Formula; Symmetry; Case; Theory; Remark; Result
In0.25Al0.4375Ga0.3125N/Al0.0625Ga0.9375N on GaN(0001); -; -; ML-HSE06+SOC; this method failed a lab check; hole barrier from the first layer into the second 0.05 eV
4H-structured SiC (11−20)/Pd (111) interface; -; -; ML-r2SCAN+rVV10 with HSE06 band edges; -; electron barrier 1.77 eV
Nb3NaS2O14; No. 155; (21-31) slab; ML-DFT (r2SCAN); -; ionization potential 7.60 eV
Ga2MgBr2Cl6; No. 147; -; ML-hybrid DFT (HSE06); -; predicted band gap 4.68 eV
LaBIrRhO6; Cmm2; temperature: 300; ML-DFT (r2SCAN); -; mean lattice thermal conductivity with one isotope of each element at 300 K by the Boltzmann equation in r2SCAN 12.6 W/(m K)
Pd9CaBa2; No. 166; -; ML-DFT (r2SCAN); -; resistivity at 300 K 63 μΩ cm
Pt3TiSb5; No. 4; -; ML-r2SCAN+rVV10; -; predicted band gap 0.00 eV
SnZrTe4; No. 36; -; ML-r2SCAN and r2SCAN+rVV10; -; electronic permittivity 13.1
Ni4Ta2S9; P-3c1; at 300 K; ML-DFT (r2SCAN); -; isotopically pure lattice thermal conductivity 4.4 W/(m K)
NiCo2Se4; C2/m; -; ML-DFT (r2SCAN); -; plasma frequency 1.94 eV
LaBiCu2O2Se2; P4mm; Sn on Bi's site, in the growth that favours it most; ML-r2SCAN with HSE06 band edges; further charges may be stable; formation energy with Fermi level in mid gap 1.59 eV
Fd-3m MgSc2S4(110) on Fm-3m Cs2ZrCl6(110); -; -; ML-r2SCAN+rVV10 with HSE06 band edges; -; valence offset (film less substrate) 2.04 eV
a-SiB0.408 (mass density 2.800 g cm⁻³); -; -; ML-r2SCAN+rVV10; a learned potential made the glass; formation energy 0.33 eV/atom
NaCl (100) (Fm-3m)/SnSe (010) (Cmcm) interface; -; -; ML-r2SCAN+rVV10; this method failed a lab check; work of separation 0.26 J/m²
SnIn2Mg8; No. 12; neutral vacant In site, In-rich; ML-DFT (r2SCAN); -; formation energy 0.83 eV
amorphous hafnium aluminum oxide (Hf0.6Al0.4O1.8); -; -; ML-r2SCAN+rVV10; a learned potential made the glass; formation energy -3.55 eV/atom